tetragonal Pt4 S5 Zn1 [I-4m2], neutral S vacancy, S-rich conditions by ML-DFT-r2SCAN => defect formation energy 3.31 eV
orthorhombic Mo1 Sc1 [Cmcm], neutral Sc vacancy, Sc-rich conditions by ML-DFT-r2SCAN => defect formation energy 2.68 eV
monoclinic Li4 O6 [Cc], neutral O vacancy, O-rich conditions by ML-DFT-r2SCAN => defect formation energy 0.21 eV
hexagonal Ca1 Sc2 [P63/mmc], neutral Ca vacancy, Ca-rich conditions by ML-DFT-r2SCAN => defect formation energy 1.51 eV
tetragonal Br5 Rb2 Sb1 [I4mm], neutral Br vacancy, Br-rich conditions by ML-r2SCAN+rVV10 => defect formation energy 1.93 eV
orthorhombic Ag5 Si2 [Cmcm], neutral Si vacancy, Si-rich conditions by ML-DFT-r2SCAN => defect formation energy 0.31 eV
tetragonal C2 Pd1 U2 [I4/mmm], neutral C vacancy, C-rich conditions by ML-DFT-r2SCAN => defect formation energy 1.44 eV
cubic In1 Ir2 Mg1 [Fm-3m], neutral Ir vacancy, Ir-rich conditions by ML-DFT-r2SCAN => defect formation energy 0.47 eV
orthorhombic Ac4 Ag4 La3 [Immm], neutral La vacancy, La-rich conditions by ML-DFT-r2SCAN => defect formation energy 1.53 eV
monoclinic Ga9 Rh2 [P21/c], neutral Ga vacancy, Ga-rich conditions by ML-DFT-r2SCAN => defect formation energy 0.76 eV
orthorhombic Si1 Ti1 Zr1 [Pnma], neutral Zr vacancy, Zr-rich conditions by ML-DFT-r2SCAN => defect formation energy 4.06 eV
triclinic Cr1 Mn2 Na2 S6 [P-1], neutral S vacancy, S-rich conditions by ML-DFT-r2SCAN => defect formation energy 1.32 eV
CaAg2GeS4 [I-42m], neutral S vacancy, S-rich by ML-DFT-r2SCAN => defect formation energy 1.85 eV
tetragonal Ge1 Ir2 La1 [I41/amd], neutral Ir vacancy, Ir-rich conditions by ML-DFT-r2SCAN => defect formation energy 1.27 eV
Ca4AlMoO8 [Cmmm], neutral O vacancy, O-rich by ML-r2SCAN+U => defect formation energy 4.99 eV
cubic Ru2 Te1 Ti1 [Fm-3m], neutral Ti vacancy, Ti-rich conditions by ML-DFT-r2SCAN => defect formation energy 0.81 eV
Ca2GeS3 [Immm], neutral Ge vacancy, Ge-rich by ML-DFT-r2SCAN => defect formation energy 1.63 eV
hexagonal Ag2 Ca4 In1 [P63/mmc], neutral Ca vacancy, Ca-rich conditions by ML-DFT-r2SCAN => defect formation energy 1.24 eV
orthorhombic Al1 Ni2 Tb1 [Pnma], neutral Ni vacancy, Ni-rich conditions by ML-DFT-r2SCAN => defect formation energy 1.31 eV
rhombohedral Mg5 O27 Ra2 Ru12 [R-3m], neutral O vacancy, O-rich conditions by ML-DFT-r2SCAN => defect formation energy 3.52 eV
monoclinic Cu1 O9 Rb2 V2 [P21], neutral Rb vacancy, Rb-rich conditions by ML-r2SCAN+U => defect formation energy 5.28 eV
tetragonal B4 Ca15 N14 [P4], neutral N vacancy, N-rich conditions by ML-DFT-r2SCAN => defect formation energy 1.45 eV
tetragonal Co1 Ir2 Rh9 [P4/mmm], neutral Rh vacancy, Rh-rich conditions by ML-DFT-r2SCAN => defect formation energy 1.86 eV
orthorhombic F4 K2 O3 W1 [Cmc21], neutral K vacancy, K-rich conditions by ML-r2SCAN+rVV10 => defect formation energy 5.57 eV